Properties predicted by machine learning for known or invented materials

Compound; Symmetry; Case; Functional; Remark; Result
HfO₂ covered by crystalline CuSn, interfacial oxygen 4.5 nm⁻²; -; -; ML-DFT-r2SCAN; "a learned potential made the glass; this method failed a lab check"; effective gate work function φ_m,eff 4.97 eV
Hf₄Al₂Cu₃Si; P6₃mc, #186; (101̄0) facet; ML-DFT-r2SCAN; -; work function 4.17 eV
Ir (111)/YPO₄ (100) interface; -; -; ML-r2SCAN+rVV10 with HSE06 band edges; -; n-SBH 4.24 eV
CsS₂AtO₈; P4/mmm, #123; -; ML-HSE06, on the structure from r2SCAN; -; HSE06 electronic dielectric constant 2.78
GaBi₇N₈O₃₂; C2, #5; N interstitial migration, ion charge: 2, path: the easiest; ML-r2SCAN on a learned potential's paths; -; diffusion barrier 1.15 eV
Ti₄NiSi₄; Pnma, #62; -; ML-DFT-r2SCAN; -; ω_p 1.90 eV
Pr₂AuGa₇; P4mm, #99; -; ML-DFT-r2SCAN; 4f levels left out; estimated E_gap 0.00 eV
Zn₀.₃₁₂₅Cd₀.₆₈₇₅Se/In₀.₁₂₅Ga₀.₈₇₅As, (001) orientation, at the in-plane lattice constant of InP; -; -; ML-HSE06 with spin–orbit coupling; this method failed a lab check; ΔE_v (first layer relative to the second layer) -0.90 eV
Th₂(CN₂)N₂; P3̄m1, #164; (011̄3) facet; ML-DFT-r2SCAN; -; specific surface energy 0.91 J/m²
Co3Zr2Ag; Pmmm; (301) surface; ML-r2SCAN+rVV10; -; work function 4.17 eV
R-3m YOF(0001) on Pnma NiGe(001); -; -; ML-r2SCAN+rVV10; this method failed a lab check; work of separation 0.45 J/m²
BiLiS₂; Pnma, #62; vacancy on the Li sublattice (VLi), growth conditions giving the lowest defect formation energy; ML-r2SCAN+rVV10 with HSE06 band edges; further charges may be stable; formation energy with the Fermi level at midgap 0.47 eV
PdZn/AlSb (001) interface; -; -; ML-DFT-r2SCAN; -; energy per unit interface area 0.43 J/m²
ZrTeO₅; P2₁/c, #14; -; ML-DFT-r2SCAN; -; r2SCAN electronic dielectric constant 4.19
Fe₂Ag₆Al; P4₂/mnm, #136; (100) facet; ML-DFT-r2SCAN; -; specific surface energy 1.22 J/m²
Y2SiO5; C2/c; interstitial Sb; an ML model of the study of a defect (r2SCAN, against HSE06's band edges); further charges may be stable; defect formation enthalpy at mid-gap E_F under the growth conditions most favourable to the defect 3.90 eV
two-layer LuAsS₄; -; -; ML-r2SCAN+rVV10; this method failed a lab check; work of separation 0.239 J/m²
amorphous As₂₆Te₁₁Se₆₃; -; -; ML-r2SCAN+rVV10; a learned potential made the glass; density 4.56 g/cm³
V(110) on SnO2(100) (rutile structure); -; -; ML-r2SCAN+rVV10; this method failed a lab check; work of separation 4.67 J/m²
Mg₀.₃₇₅Zn₀.₆₂₅O/In₀.₁₂₅Ga₀.₈₇₅N, (0001) orientation, at the in-plane lattice constant of Mg₀.₂₅Zn₀.₇₅O; -; -; ML-HSE06 with spin–orbit coupling; this method failed a lab check; ΔE_v (first layer relative to the second layer) -0.42 eV
Co (0001) (P6₃/mmc) on La₂O₂Te (101) (I4/mmm); -; -; ML-r2SCAN+rVV10 with HSE06 band edges; this method failed a lab check; n-SBH 1.75 eV
Zr₅O₂Ge₄; C2/m, #12; -; ML-DFT-r2SCAN; -; estimated E_gap 0.00 eV
TaCuO₂; R3̄m, #166; Cu interstitial migration, ion charge: 1, path: the easiest; ML-HSE06 on a learned potential's paths; -; diffusion barrier 0.40 eV
Y₂MoO₅; Immm, #71; -; ML-DFT-r2SCAN; -; estimated E_gap 0.00 eV
amorphous Si39P30Na24La7 oxide; -; -; ML-r2SCAN with HSE06's shift; "a learned potential made the glass; this method failed a lab check"; estimated Tauc optical gap 6.82 eV
Sr₂Ce₂C₃O₃; I4̄3d, #220; -; ML-DFT-r2SCAN; -; ω_p 0.69 eV
SiGeOsS₂; C2/c, #15; temperature: 300; ML-r2SCAN+rVV10; -; isotope-pure κ_ph at T = 300 K, averaged over directions (BTE, r2SCAN) 17.1 W/(m·K)
BaZn(MoO₃)F₂; P6₃/m, #176; (101̄0) facet, from the bulk band edges; ML-DFT-r2SCAN; -; VBM depth below vacuum 4.24 eV
ZnF2; Cmce; -; ML-r2SCAN and r2SCAN+rVV10; -; static dielectric constant ε_0 7.9
AgNiVO₄; Pnma, #62; -; ML-r2SCAN+U; -; E_f -1.65 eV per atom
ScPt/AlN (0001) interface; -; -; ML-r2SCAN with HSE06 band edges; this method failed a lab check; n-SBH 2.73 eV
MgF₂ (100) (P4₂/mnm)/SrBi₂Ta₂O₉ (100) (Cmc2₁) heterointerface; -; -; ML-r2SCAN+rVV10 with HSE06 band edges; -; ΔE_v (film relative to the substrate) -2.66 eV